Estimated by a model fitted to DFT

Compound; Space group; System; Theory; Migration barrier [eV]
4H-SiC; P6_3mc; Ta–vacancy pair moving on the C sublattice, q=0; surrogate r²SCAN; 4.78
zircon-type ZrSiO4; I4_1/amd; Se diffusing interstitially, q=-2; ML-r²SCAN; 0.46
tetragonal ZrO2; P4_2/nmc; Au diffusing interstitially, q=+1; estimated r²SCAN; 1.67
bixbyite In2O3; Ia-3; C diffusing interstitially, q=0; estimated r²SCAN; 2.07
La2O3; P-3m1; Nb migration by the interstitial mechanism, hexagonal, charge +5; ML-r²SCAN; 1.8
θ-Al2O3; C2/m; C diffusing interstitially, q=0; estimated r²SCAN; 1.42